Estimates, from a fitted model

Each compound, then its ML-estimated c-axis lattice constant [Å]
La₂Se₉F₆ (I4₁/a, no. 88) 10.1
As₄P₅ (I4/m, no. 87) 7.4
Ru₀.₇₉Cr₀.₂₁O₂ (P4₂/mnm, no. 136) 4.71
Ca₂InHO₃ (I4mm, no. 107) 13.6
Ca₃NaNbO₆ (R3̄c, no. 167) 12.1
CeCd₃Sb₃ (P6₃/mmc, no. 194) 15.5
SrBi₂Ir₂ (I4/mmm, no. 139) 9.9
YbRuGe3 (P63/mmc) 9.2
Zn0.8Cu0.2PbF6 (R-3) 14.2
Rb₂Re₇Br₁₈ (R3̄, no. 148) 13.6
DySe₂ (I4/mmm, no. 139) 9.3
KIn2AgSe4 (I-42d) 11.3
DyAl3C3 (P63/mmc) 17.4
ZnMg₂Ni (P4/mmm, no. 123) 6.3
V₂P₀.₂₂CS₀.₇₈ (P6₃/mmc, no. 194) 12.0
EuLi₂SiS₄ (I4̄2m, no. 121) 7.8